# Neural-network predictions

Calculations on triclinic Ir10NiFe2Ga4 [P1] with ML-GGA-PBEsol yield an electrical resistivity at 300 K of 80 uOhm cm.

With ML-r²SCAN, we obtain for tetragonal ZnSc3ZrSb4 [P42/nmc] an electrical resistivity at 300 K of 47 uOhm cm.

Calculations on monoclinic Os2Th [C2] with ML-GGA-PBEsol yield an electrical resistivity at 300 K of 137 uOhm cm.

Calculations on tetragonal GaZn4Cu [I4/mcm] with ML-r²SCAN yield an electrical resistivity at 300 K of 12.6 uOhm cm.

Calculations on Ga5Si [P4/mmm] with ML-GGA-PBEsol yield an electrical resistivity at 300 K of 8.0 uOhm cm.

Calculations on CaHf3Mn4Co8B8 [Imm2] with ML-r²SCAN yield an electrical resistivity at 300 K of 66 uOhm cm.

With ML-r²SCAN, we obtain for triclinic Ni6Sm3B10C3 [P1] an electrical resistivity at 300 K of 55 uOhm cm.

With ML-r²SCAN, we obtain for tetragonal Ti3As [P42/n] an electrical resistivity at 300 K of 194 uOhm cm.

Calculations on cubic SnV3 [Pm-3n] with ML-PBEsol + spin-orbit coupling yield an electrical resistivity at 300 K of 181 uOhm cm.

Calculations on rhombohedral Be2Ba3Si2 [R-3m] with ML-GGA-PBEsol yield an electrical resistivity at 300 K of 77 uOhm cm.

Calculations on orthorhombic SnMn3Sb [Pnma] with ML-GGA-PBEsol yield an electrical resistivity at 300 K of 109 uOhm cm.

With ML-r²SCAN, we obtain for ZrNi2Pt [Cmcm] an electrical resistivity at 300 K of 19.0 uOhm cm.